Neural-network predictions for real and hypothetical materials.

Formula	Space group	Functional	Shear modulus [GPa]
Ca₂SiO₄	Pnma, No. 62	ML-r²SCAN	50
Ba₂MnAl₂GeSi₂	P3m1, No. 156	ML-r²SCAN	35.8